Surrogate-model predictions

Within surrogate HSE06, the nearest-neighbour pair of Ti substituting for Zn and one Cu atom in place of a host Zn atom in wurtzite ZnO is found to have a binding energy (positive if they attract) (Fermi level at the conduction band's bottom) of 0.6 eV. Within estimated HSE06, substitutional Zr on the W sublattice paired with interstitial Cl in bulk 2H-WS2 is found to have an association energy for Zr_W(-1) + Cl_i(+1) → Zr_W–Cl_i(0) of 1.29 eV. The -3 state of the Ta_In-V_In pair in bixbyite In2O3 was studied in estimated r2SCAN, where its migration barrier equals 2.89 eV. Within ML-predicted HSE06, a nearest-neighbor pair of interstitial Cr and a Sn atom occupying an Al site in wurtzite AlN (P63mc) is found to have a E_B (neutral) of 1.16 eV. The nearest-neighbour configuration of Ga at a site normally held by O and the K interstitial in α-quartz SiO2 was studied in ML-HSE06, where its neutral binding energy equals 4.93 eV. Within ML-predicted HSE06, the Fe_Ga-Cr_i complex in wurtzite GaN (P63mc) is found to have a binding energy, neutral complex from neutral partners of 1.55 eV. A Mg_Ga substitution beside Cl at an As site in cubic GaAs was studied in ML-estimated HSE06, where its binding energy when E_F lies at mid-gap equals 1.21 eV. Within ML-DFT-HSE06, a S-on-O substitution paired with a vanadium interstitial in monoclinic hafnium oxide (remark: shallow levels aren't counted) is found to have a (2+/+) thermodynamic transition level below the conduction band edge of 2.58 eV.